However they are worded, all statements below give machine-learned estimates of the named method's results, not calculations or measurements. Some random noise has been added.

[ML-predicted r2SCAN] The best-site segregation energy for the In_Si substitutional defect at the interface that Si(111) forms with Pt2Ge (Fe2P type) (remark: an idealized interface) is -1.35 eV.
For one Ta atom in an interstitial position where BaSi6 meets Si(001) (remark: an idealized interface), the interface segregation energy at the ML-predicted r2SCAN level of theory is about -1.3 eV.
Within ML-predicted r2SCAN, the bulk-to-interface transfer energy (dopant energy at the best interface site minus that in the semiconductor) for an extra Zn atom between lattice sites at the interface of PtSi on Ge(111) (remark: an idealized interface) comes to about -2.8 eV.
The ML-predicted r2SCAN functional places the work of adhesion (energy per area to part the interface into relaxed surfaces, leaving the impurity where the energy is lower) for the K(110)/FeB-type TiSi(001) stack with 7.1e14 Cl atoms per square centimetre between the layers (remark: not checked against measurements) at 0.63 J/m2.
In the case of the Au(111)/scheelite-type BaWO4(001) interface after the addition of 0.31 ML of C (remark: this method failed a lab check: a work of adhesion's change between two substrates), the relaxed separation work from ML-predicted r2SCAN+rVV10 is 0.6 J/m2.
At the ML-predicted HSE06 level, the pairing energy (> 0 is attractive) for neutral pair from neutral constituents for a complex of a S-for-N substitution and Ti at an interstitial site in boron nitride (BN) (F-43m) is 0.5 eV.
